Output of a DFT surrogate (not calculations).

ML-r2SCAN+rVV10 gives Ca$_3$Se$_4$Sn (P4/mmm, tetragonal) (calculated at 300 K) a κ$_{ph}$ with boundary scattering for 100 nm grains of 3.35 W/m·K. ML-r²SCAN gives LuAl3(BO3)4 (P31m) (at 300 K) a κ$_{ph}$ with boundary scattering for 100 nm grains of 6.1 W/m·K.